Estimates from a network trained on simulations for possibly hypothetical materials (not calculations).

Within ML-DFT-r2SCAN, amorphous Bi28Te49S23 (remark: a learned potential made the glass) is found to have a static dielectric constant of 33.4. Ba2Pd4InSb3 [P-4m2] was studied in ML-DFT-r2SCAN, where its plasma frequency equals 4.07 eV. Within ML-DFT-r2SCAN, Sm3CoSi3 [C2/m] is found to have a plasma frequency of 1.63 eV. the Au(Al) alloy at 850 K was studied in ML-DFT-r2SCAN, where its grain boundary segregation free energy equals -0.28 eV. Vacancy-mediated Ca self-diffusion in orthorhombic Be<sub>2</sub>CaWN<sub>4</sub> [Fddd] (ion charge: 2, path: the easiest) was studied in ML-HSE06 on a learned potential's paths, where its activation barrier for hopping equals 2.07 eV. the tetragonal ZrTiIr(112) surface [I4mm] was studied in ML-DFT-r2SCAN, where its surface energy per unit area equals 2.01 J m⁻². The (011) surface of W2Si3 [Pmma] was studied in ML-DFT-r2SCAN, where its work function φ equals 4.80 eV. Within ML-DFT-r2SCAN, VB<sub>2</sub>/AlGaSb<sub>2</sub>(110) is found to have an areal energy density of the interface of 1.43 J m⁻². trigonal K<sub>3</sub>CaPu<sub>2</sub>O<sub>9</sub> [P3m1] was studied in ML-DFT-HSE06, where its ε<sub>∞</sub> equals 4.01. Within ML-r²SCAN+rVV10, Cs2Pb2Se3 [C2/c] is found to have a compression modulus of 18.4 GPa. Ta and Mn on each other's sites in Ta2MnCrC4 [P4/mmm] (charge: 0) was studied in ML-DFT-r2SCAN, where its energy required to interchange two atoms on nearby lattice sites equals 0.13 eV. Within ML-r²SCAN+rVV10, amorphous 22Ta<sub>2</sub>O<sub>5</sub>-42.7SiO<sub>2</sub>-35.4TiO<sub>2</sub> (mol%) (remark: a learned potential made the glass) is found to have an energy of formation from the elements of -3.06 eV atom⁻¹. Within ML-DFT-r2SCAN, AlCr in contact with ZrO<sub>2</sub> (remark: a learned potential made the glass) is found to have an unrelaxed W<sub>sep</sub> of 2.15 J m⁻². A neutral Ca-site vacancy in tetragonal Cu<sub>2</sub>CaSe<sub>3</sub> [P4/mbm] (Ca-rich) was studied in ML-DFT-r2SCAN, where its formation enthalpy equals 5.27 eV. A dilute Ni impurity in hexagonal Ge [P6<sub>3</sub>/mmc] was studied in ML-r²SCAN+rVV10, where its heat of solution with respect to the pure elemental solute equals 0.94 eV. the CdTe/CdTe<sub>0.6875</sub>Se<sub>0.3125</sub> heterojunction on a (001) InAs<sub>0.25</sub>Sb<sub>0.75</sub> substrate was studied in ML-HSE06+SOC (remark: this method failed a lab check), where its E<sub>v</sub>(CdTe) - E<sub>v</sub>(CdSe<sub>0.3125</sub>Te<sub>0.6875</sub>) equals 0.13 eV.